Estimates for ideal, clean interfaces

F-43m CdSe(100) on F-43m YNiSb(100) was studied in estimated r²SCAN+rVV10, where its work of separation equals 1.64 J/m².
Within estimated r²SCAN+rVV10, YB2(11-20) deposited on Pt2Ge3(001) is found to have a work of separation of 2.78 J/m².
RbF(100) deposited on Pr2O2S(01-11) was studied in estimated r²SCAN+rVV10, where its work of separation equals 0.51 J/m².
P63/mmc Tc(10-11) on Fd-3m Si(100) was studied in estimated r²SCAN+rVV10 (remark: this method failed a lab check: work of separation), where its work of separation equals 3.57 J/m².
Nb(110) bonded to tugarinovite-structured MoO2(−101) was studied in estimated r²SCAN+rVV10 (remark: this method has passed no lab check, and failed one on pairs that react), where its work of separation equals 3.35 J/m².
Within estimated r²SCAN+rVV10, V2B3(010) deposited on InAs(110) (remark: this method failed a lab check: work of separation) is found to have a work of separation of 2.65 J/m².
Within estimated r²SCAN+rVV10, TiN(100) deposited on Sr3P4(100) (remark: this method failed a lab check: work of separation) is found to have a work of separation of 0.78 J/m².
Ba2TiO4(10-1) deposited on LaSb5O12(10-14) was studied in estimated r²SCAN+rVV10, where its work of separation equals 1.32 J/m².
Cmcm ZrTe5(010) on R3m InSe(0001) was studied in estimated r²SCAN+rVV10 (remark: this method failed a lab check: work of separation), where its work of separation equals 0.19 J/m².
Hf2S(0001) deposited on BaMg2As2(0001) was studied in estimated r²SCAN+rVV10 (remark: this method failed a lab check: work of separation), where its work of separation equals 1.71 J/m².
ZnAl2O4(110) deposited on SiGe(110) was studied in estimated r²SCAN+rVV10, where its work of separation equals 1.62 J/m².
Fm-3m Cu(100) on Fm-3m HfB12(111) was studied in estimated r²SCAN+rVV10, where its work of separation equals 4.08 J/m².
Within estimated r²SCAN+rVV10, Pmc21 ScAlN2(110) [wurtzite (10-10)] on F-43m BAs(110) is found to have a work of separation of 2.51 J/m².
Fm-3m NaBr(100) on R-3m RbTbSe2(10-11) was studied in estimated r²SCAN+rVV10, where its work of separation equals 0.26 J/m².
Within estimated r²SCAN+rVV10, Pm-3m Pd3Sn(111) on R-3m Al4C3(0001) (remark: this method failed a lab check: work of separation) is found to have a work of separation of 1.58 J/m².
Within estimated r²SCAN+rVV10, I41/amd MoB(001) on Fm-3m PmPo(100) is found to have a work of separation of 2.14 J/m².
Within estimated r²SCAN+rVV10, ThSe(100) deposited on NbB(001) is found to have a work of separation of 3.04 J/m².
Y3Ge5(001) deposited on TbHg(100) was studied in estimated r²SCAN+rVV10, where its work of separation equals 2.46 J/m².
TmMg(110) deposited on PrCd(111) was studied in estimated r²SCAN+rVV10, where its work of separation equals 1.9 J/m².
Ta2Se3(10-1) deposited on TiAlN2(001) [rock salt (100)] was studied in estimated r²SCAN+rVV10, where its work of separation equals 1.29 J/m².
Within estimated r²SCAN+rVV10, MoGe2(101) deposited on Ba2ZrS4(001) (remark: this method failed a lab check: work of separation) is found to have a work of separation of 1.06 J/m².
Ag(110) deposited on Nb(100) was studied in estimated r²SCAN+rVV10, where its work of separation equals 3.09 J/m².
Within estimated r²SCAN+rVV10, Fm-3m Pd(100) on P21/m HfSe3(001) (remark: this method failed a lab check: work of separation) is found to have a work of separation of 1.67 J/m².
TaB2(0001) deposited on FePt(001) was studied in estimated r²SCAN+rVV10, where its work of separation equals 6.22 J/m².